Rough figures, taken from calculations and perturbed at random

silicon, Ge on the Si sublattice and the Fe_i defect side by side
functional: approximate HSE06
binding energy (positive if they attract) (Ge_Si(0) + Fe_i(0) → Ge_Si–Fe_i(0)): 0.12 eV